- DyPdMg in Cmcm, (111) surface: ML-r²SCAN electron work function 3.4 eV
- magnesium selenide MgSe in Fm-3m, No. 225: ML-r²SCAN+rVV10 shear modulus G 48 GPa
- CaSe(100)/hexagonal CdSe(11-20) heterojunction: ML-r²SCAN+rVV10 with HSE06 band edges VBO (CaSe − CdSe) 0.0 eV
- a-P$_2$O$_5$: ML-r²SCAN+rVV10 (remark: a learned potential made the glass) mass density 2.6 g/cm^3
- magnesium cobalt aluminum oxide Mg$_{30}$CoAlO$_{32}$ in P4/mmm, No. 123: ML-r²SCAN+U and HSE06 ε$_s$ 10
- GaSb/Al0.8125Ga0.1875Sb on InP(001): ML-HSE06 + spin-orbit coupling (remark: this method failed a lab check) CBO (Al$_{0.8125}$Ga$_{0.1875}$Sb − GaSb) -0.1 eV
- amorphous SiO$_2$/HfO$_2$ with a mixed-oxide dipole layer (75% W, 25% Sn): ML-r²SCAN (remark: a learned potential made the glass; this method failed a lab check; the HfO2 is largely crystalline) gate threshold voltage shift -0.25 V
- thallium uranium oxide Tl$_2$UO$_6$ in Immm, No. 71, (110) face: ML-r²SCAN γ$_{surf}$ 0.6 J/m2